# ML estimates for materials that may not exist (not first-principles results)

ML-r²SCAN+rVV10 with HSE06 band edges gives a cubic Xe(111)/monoclinic Te2O5(001) heterostructure a valence offset (film less substrate) of 0.37 eV.

ML-DFT-r2SCAN predicts that PbTa on amorphous Al2O3 with 4.5 O/nm² between them (remark: a learned potential made the glass; this method failed a lab check) has an effective work function of 4.52 eV.